Values estimated by a neural network for possibly hypothetical materials

ML-DFT-PBEsol predicts that ordered Zr₆Al₁.₅In₀.₅Co (P6̄2m) has an intrinsic resistivity at 300 K of 114 uOhm cm.
ML-PBEsol+SOC gives BiCo₄GaTb₄I₃ (Pmma) an intrinsic resistivity at 300 K of 102 uOhm cm.
ML-DFT (r2SCAN) predicts that Hf₂HTe (Immm) has an intrinsic resistivity at 300 K of 34.2 uOhm cm.
ML-DFT (r2SCAN) gives Pd₆VNb (P4/mmm) an intrinsic resistivity at 300 K of 30.0 uOhm cm.
ML-DFT (r2SCAN) predicts that Ga₂CuCa₂ (C2/m) has an intrinsic resistivity at 300 K of 40.8 uOhm cm.
ML-DFT (r2SCAN) predicts that Nb₅S₄ (I4/m) has an intrinsic resistivity at 300 K of 96 uOhm cm.
ML-DFT (r2SCAN) predicts that Sc3PdO (Pnma) has an intrinsic resistivity at 300 K of 109 uOhm cm.
ML-DFT (r2SCAN) gives Y5In5Ni2Te4Br3 (Pmm2) an intrinsic resistivity at 300 K of 64 uOhm cm.